Machine-learning estimates for materials that may not exist (not calculations).

* Cd15SnTe16 (space group I-43m): ML-r2SCAN meta-GGA (remark: without LO-TO splitting) highest Γ-point phonon frequency 154 cm^-1